MoNi4 on GaN(0001) | ML-r²SCAN | γ_int: 2.07 J m-2